# Predictions of a model fitted to DFT for known or invented materials (not simulated directly)

crystal & space group & theory & bulk modulus B [GPa] \\
\hline
BaMgGe & Pnma & ML-DFT (r2SCAN) & 35 \\